Surrogate-model predictions

According to ML-r2SCAN+rVV10, aluminum phosphide (110) (F-43m) covered by CaCd₂As₂(0001) (P-3m1) has a work of separation (WoS) of 0.77 J m-2.

At the ML-r2SCAN+rVV10 level, silver(111) (Fm-3m) covered by scandium trialuminide (111) (Pm-3m) shows a work of separation (WoS) of 2.32 J m-2.

According to ML-r2SCAN+rVV10, CrB-type yttrium monosilicide (010) with a ruthenium aluminide (110) overlayer (remark: this method has passed no lab check, and failed one on pairs that react) has an interfacial cleavage energy of 2.84 J m-2.

According to ML-r2SCAN+rVV10, AlInAs₂(001) (P-4m2) [zincblende (100)] covered by strontium(10-11) (P6₃/mmc) (remark: this method failed a lab check: work of separation) has a work of separation (WoS) of 1.64 J m-2.

At the ML-r2SCAN+rVV10 level, P42/mnm V8N(100) on P-4m2 InGaAs2(112) [zincblende (110)] (remark: this method failed a lab check: work of separation) shows a work of separation (WoS) of 3.17 J m-2.

At the ML-r2SCAN+rVV10 level, iridium monosilicide (011) (Pnma) covered by zirconium silicon selenide (001) (P4/nmm) shows a work of separation (WoS) of 0.7 J m-2.

According to ML-r2SCAN+rVV10, P4/mcc TaTe4(100) on P63/mmc Mg(10-10) has a work of separation (WoS) of 0.98 J m-2.

At the ML-r2SCAN+rVV10 level, palladium(100) (Fm-3m) covered by Pt₃Ge(211) (I4/mcm) shows a work of separation (WoS) of 3.57 J m-2.

According to ML-r2SCAN+rVV10, tin diselenide (0001) (P-3m1) covered by gallium arsenide (111)B (F-43m) has a work of separation (WoS) of 0.44 J m-2.

According to ML-r2SCAN+rVV10, P63/mmc Ru(0001) on R-3m RbLuO2(0001) (remark: this method failed a lab check: work of separation) has a work of separation (WoS) of 0.54 J m-2.

According to ML-r2SCAN+rVV10, tantalum hemicarbide (0001) (P-3m1) covered by ScPd₃(100) (Pm-3m) has a work of separation (WoS) of 4.92 J m-2.

According to ML-r2SCAN+rVV10, bismuth(01-15) (R-3m) covered by ruthenium(10-10) (P6₃/mmc) has a work of separation (WoS) of 2.6 J m-2.